# Approximate values from a learned model for real and hypothetical materials (not simulated directly)

ML-DFT-r2SCAN run on RhTe on Ga2AsP(110) finished: interface energy = 0.44 J/m²
ML-DFT-r2SCAN run on PdTe deposited on AlP(110) finished: interface energy = 0.69 J/m²
ML-DFT-r2SCAN run on Rh₂Sn deposited on AlGaN₂(0001) finished: interface energy = 1.64 J/m²
ML-DFT-r2SCAN run on ZrIr₂ deposited on 4H-SiC(0001̄) finished: interface energy = 1.20 J/m²
ML-DFT-r2SCAN run on HfN deposited on InAlAs₂(001) finished: interface energy = 1.05 J/m²
ML-DFT-r2SCAN run on ScGe on BeTe(110) finished: interface energy = -0.14 J/m²
ML-DFT-r2SCAN run on IrGa on ZnSe(001) finished: interface energy = 0.90 J/m²
ML-DFT-r2SCAN run on Hf₂Cu deposited on BAs(110) finished: interface energy = 0.05 J/m²
ML-DFT-r2SCAN run on VH₂ deposited on SiGe(100) finished: interface energy = 1.22 J/m²
ML-DFT-r2SCAN run on Ru₂Si deposited on In₂AsP(110) finished: interface energy = 0.91 J/m²
ML-DFT-r2SCAN run on Rh deposited on AlN(0001̄) finished: interface energy = 2.28 J/m²
ML-DFT-r2SCAN run on CuAl deposited on c-BN(001) finished: interface energy = 3.20 J/m²
ML-DFT-r2SCAN run on YSb deposited on CdSe(0001̄) finished: interface energy = -0.94 J/m²
ML-DFT-r2SCAN run on TiB deposited on In₂AsP(110) finished: interface energy = 1.01 J/m²
ML-DFT-r2SCAN run on VPd₃ deposited on AlAs(001) finished: interface energy = 0.21 J/m²
ML-DFT-r2SCAN run on ZrNi2Ga on GaN(000-1) finished: interface energy = 0.57 J/m²
ML-DFT-r2SCAN run on PdSi deposited on AlN(0001) finished: interface energy = 1.74 J/m²
ML-DFT-r2SCAN run on RhO2 on β-Ga2O3(100) finished: interface energy = 1.77 J/m²
ML-DFT-r2SCAN run on YZn₁₂ deposited on InP(110) finished: interface energy = 0.61 J/m²
ML-DFT-r2SCAN run on YTe on Ge(001) finished: interface energy = 0.10 J/m²
ML-DFT-r2SCAN run on Fe₃Sn deposited on Ge(110) finished: interface energy = 1.80 J/m²
ML-DFT-r2SCAN run on Er₅Si₃ deposited on Si(110), with P segregation finished: interface energy = 0.09 J/m²
ML-DFT-r2SCAN run on MoRh₃ deposited on CdZnTe₂(110) finished: interface energy = 1.09 J/m²
ML-DFT-r2SCAN run on Ti₃Sb deposited on InAlAs₂(001) finished: interface energy = -0.02 J/m²